Estimates, from a fitted model

For each compound: ML-estimated lattice thermal conductivity [W/(m K)]; ML-estimated formation enthalpy [eV/atom]; ML-estimated Debye temperature θ_D [K]; ML-estimated atomic volume [Å³]
Al2OsTe: 4.60, -0.39, 268, 18.75
Co2Pd: 8.2, -0.02, 389, 12.40
YbSnP3: 3.50, -0.67, 285, 21.4
LuNiGe: 4.00, -0.83, 300, 16.75
Pt0.34Au0.66MnSn: 2.44, -0.29, 202, 20.2
Na3In3Ag4Te3Se5: 0.432, -0.58, 157, 27.5
Sr3AsAg2: 1.30, -0.60, 191, 31.3
TaSnRh: 11.3, -0.51, 310, 19.18
TiPIr2: 4.75, -0.82, 301, 13.84
LaCoAs2: 4.36, -0.94, 325, 20.2
CsAgSbAs3O10: 1.00, -1.46, 296, 16.03
hexagonal MnIr3Ge2 (space group P6/mmm, hexagonal): 3.45, -0.31, 270, 14.59
NdSn2Au2: 1.57, -0.61, 180, 23.1
FeTeSb6: 1.35, -0.09, 226, 26.6
Eu0.874Sr0.076Fe4Sb12: 1.59, -0.21, 283, 22.6
Ba0.92Fe3.2Os0.8Sb12.04: 1.72, -0.21, 285, 23.3
Ba0.92Zn0.8Fe3.2Sb12.04: 1.50, -0.20, 277, 23.6
Rb3SiSb7: 0.493, -0.29, 148, 36.9
TmTiCo11: 6.8, -0.15, 378, 12.60
Ag3Se17Sn6: 1.19, -0.33, 176, 25.1
Tl(SbSe)2: 0.64, -0.26, 162, 29.2
ZnNa2GeTe4: 0.54, -0.60, 161, 29.0
Ca0.98Fe4Sb11.476Bi0.604: 1.44, -0.18, 284, 22.6
Er5Sn2Sb2: 2.31, -0.97, 222, 26.8